These calculated values have been blurred a little, so none is exact

cubic diamond (carbon), Ge_C-N_C
functional: approximate HSE06
pairing energy for p-type limit, EF = Ev (positive if bound): 1.23 eV

quartz-type germania, Si_Ge-V_Ge
functional: approximate HSE06
remark: the host may rearrange around Si_Ge–v_Ge(-2); Si_Ge–v_Ge can rearrange into a lower defect; v_Ge can rearrange into a lower defect
pairing energy for Si_Ge^{0} + V_Ge^{2-} ⇌ (Si_Ge–V_Ge)^{2-} (positive if bound): -0.17 eV

alpha-quartz silica in P3221, As_Si-B_Si
functional: approximate HSE06
pairing energy for As_Si^{+} + B_Si^{0} ⇌ (As_Si–B_Si)^{+} (positive if bound): 0.11 eV

zinc-blende cadmium telluride in F-43m, diffusion of interstitial bromine, +1 charge state
functional: approximate r²SCAN
energy barrier for three-dimensional migration: 0.84 eV

alpha-aluminum oxide, C_Al-C_O
functional: approximate HSE06
remark: a level of C_Al–C_O may be missing
transition level ε(−/0) measured from the VBM: 3.45 eV

c-indium(III) oxide, Zn_In-Zn_In
functional: approximate HSE06
pairing energy for Zn_In^{-} + Zn_In^{-} ⇌ (Zn_In–Zn_In)^{2-} (positive if bound): -0.12 eV

monoclinic zirconium dioxide, Nb_Zr-H_i
functional: approximate HSE06
pairing energy for Nb_Zr^{0} + H_i^{-} ⇌ (Nb_Zr–H_i)^{-} (positive if bound): 0.28 eV

boron nitride in F-43m, Si_B-V_B
functional: approximate HSE06
remark: v_B(-3) may not be converged
pairing energy for Si_B^{+} + V_B^{3-} ⇌ (Si_B–V_B)^{2-} (positive if bound): 2.74 eV

GaN in P63mc, Ti migration by the interstitial mechanism, wurtzite, charge +3, unpaired electrons: 1
functional: approximate HSE06
E_mig within the (0 0 1) plane: 2.14 eV

monoclinic hafnia in P21/c, In_Hf-Cu_i
functional: approximate HSE06
pairing energy for In_Hf^{-} + Cu_i^{+} ⇌ (In_Hf–Cu_i)^{0} (positive if bound): 0.2 eV

cubic Y2O3 in Ia-3, Al on Y's site next to Al on Y's site
functional: approximate HSE06
transition level ε(−/0) measured from the VBM: 4.84 eV

diamond-cubic germanium in Fd-3m, C_Ge-C_Ge
functional: approximate HSE06
pairing energy for C_Ge^{0} + C_Ge^{0} + e⁻ ⇌ (C_Ge–C_Ge)^{-} (positive if bound): -0.9 eV

diamond cubic silicon in Fd-3m, Ga_Si-N_Si
functional: approximate HSE06
pairing energy for Ga_Si^{-} + N_Si^{+} ⇌ (Ga_Si–N_Si)^{0} (positive if bound): 1.18 eV

ordered Hf0.5Zr0.5O2 in Pc, La_Hf, atomically ordered alloy
functional: approximate HSE06
transition level ε(−/0) measured from the VBM: 1.01 eV

sinoite (disilicon dinitride oxide), V_O-H_i
functional: approximate HSE06
remark: the atom fills the vacancy
pairing energy for neutral defects (positive if bound): 1.29 eV

wurtzite AlN in P63mc, Ca on Al's site next to a vacancy of Al
functional: approximate HSE06
remark: Ca_Al–v_Al(-4) may not be converged; Ca_Al–v_Al can rearrange into a lower defect
transition level ε(4−/3−) measured from the VBM: 2.96 eV

4H-silicon carbide, Ti_Si-V_Si
functional: approximate HSE06
remark: Ti_Si–v_Si can rearrange into a lower defect; v_Si can rearrange into a lower defect
pairing energy for Ti_Si^{0} + V_Si^{2-} ⇌ (Ti_Si–V_Si)^{2-} (positive if bound): 0.3 eV

cubic zinc telluride, V_Zn-H_i
functional: approximate HSE06
pairing energy for V_Zn^{-} + H_i^{+} ⇌ (V_Zn–H_i)^{0} (positive if bound): 1.26 eV

beta-Si3N4 in P63/m, Mg on Si's site next to Si on N's site
functional: approximate HSE06
pairing energy for Mg_Si^{2-} + Si_N^{-} ⇌ (Mg_Si–Si_N)^{3-} (positive if bound): -1.25 eV

ZB gallium arsenide, N_As-N_As
functional: approximate HSE06
pairing energy for p-type limit, EF = Ev (positive if bound): -0.47 eV

zinc-blende GaSb in F-43m, Te on Sb's site next to Zn on Ga's site
functional: approximate HSE06
pairing energy for neutral defects (positive if bound): 0.92 eV

cubic boron arsenide in F-43m, As_B-Si_B
functional: approximate HSE06
pairing energy for neutral defects (positive if bound): -0.09 eV

fluorite calcium fluoride, Y_Ca-V_Ca
functional: approximate HSE06
remark: the host may rearrange around Y_Ca–v_Ca(+1); the host may rearrange around v_Ca(+1); a lower state of v_Ca(+1) may be missing
pairing energy for Fermi level at the host's own trapped hole's level (positive if bound): -0.53 eV

hexagonal lanthana in P-3m1, vacancy-assisted diffusion of substitutional yttrium on lanthanum sites, -3 charge state
functional: approximate r²SCAN
E_mig within the (0 0 1) plane: 1.42 eV